C2 O6 Ti1 (P4_2/mnm) | ML-r²SCAN | electronic permittivity 3.97
C6H6O5S (P21/c) | ML-HSE06 | electronic permittivity 2.75
C12 Ge1 Si11 (P31m) | ML-r²SCAN | electronic permittivity by r2SCAN 6.61
Na7Al3Cu2S14 (P-1) | ML-r²SCAN | electronic permittivity by r2SCAN 4.90
Li2Ni19Si6O32 (R3m) | ML-HSE06 | electronic permittivity 3.90
Au1 F4 K1 (Immm) | ML-HSE06 | electronic permittivity 2.29
Cr1 N4 Sr4 (Pnma) | ML-HSE06 | electronic permittivity 5.55
Ge2Bi2As2S5 (P2/m) | ML-r²SCAN | electronic permittivity by r2SCAN 11.5
Ag2IF·H2O (P21) | ML-r2SCAN and r2SCAN+rVV10 | electronic permittivity 4.50
Cl1 In1 O3 Se1 (P2_1/m) | ML-HSE06 | electronic permittivity 3.25
Ag24 Ir1 P7 Te32 (P1) | ML-HSE06 | electronic permittivity 10.8
O8 Si1 Sr6 (Fm-3m) | ML-r²SCAN | electronic permittivity by r2SCAN 3.26
Mg1 O6 S1 Sr2 (P2_1/c) | ML-r²SCAN | electronic permittivity 3.29
Ag1 Ca4 Na1 O10 (P2_1/c) | ML-HSE06 | electronic permittivity 3.86
Sc2 Te6 Tl3 Y1 (C2/m) | ML-r²SCAN | electronic permittivity by r2SCAN 10.2
Al2 Ca1 Mg2 P4 (Cm) | ML-HSE06 | electronic permittivity 7.48
Cr1 Mn1 O11 S1 W2 (P-1) | ML-r2SCAN+U and HSE06 | electronic permittivity 3.95
C1 Ce3 O4 (R-3m) | ML-r²SCAN | electronic permittivity by r2SCAN 9.0
Li2 Te3 Th1 (C2/m) | ML-r²SCAN | electronic permittivity by r2SCAN 7.44
Ag1 Al1 Ga1 P5 (I-4) | ML-r²SCAN | electronic permittivity 10.6
F1 K1 S2 Zr1 (Pnma) | ML-r²SCAN | electronic permittivity 4.85
CaMn2PtO6 (Cm) | ML-HSE06, on the structure from r2SCAN | electronic permittivity 5.67
Al2 As4 Sn1 Zn1 (Cc) | ML-r²SCAN | electronic permittivity by r2SCAN 10.2
Cu1 O4 Zn3 (Pmn2_1) | ML-HSE06 | electronic permittivity 4.14
F8 Li1 Na7 S8 Sr8 (P4/nmm) | ML-r²SCAN | electronic permittivity by r2SCAN 3.36
Rb2KCoH6 (P21) | ML-r²SCAN | electronic permittivity 2.97
LaPSe2Mg2 (P-1) | ML-HSE06 | electronic permittivity 6.80
alpha-PbO2-type ZnF2 | ML-HSE06 | electronic permittivity 2.33
Mg1 O12 S3 Th1 (R3c) | ML-r²SCAN | electronic permittivity 2.46
Ag1 Al2 Au1 Ge1 S5 (I-4) | ML-r²SCAN | electronic permittivity by r2SCAN 7.01
BaSn2CaS4 (P2/m) | ML-r2SCAN and r2SCAN+rVV10 | electronic permittivity 7.77
Si3Pb2Se4S6 (P-1) | ML-HSE06 | electronic permittivity 6.00